Machine-learning estimates, not calculations

Pbam Y4C5(010) on Fm-3m RbBr(110)
functional: estimated r2SCAN+rVV10
remark: this method failed a lab check: work of separation
W_sep: 0.73 J/m2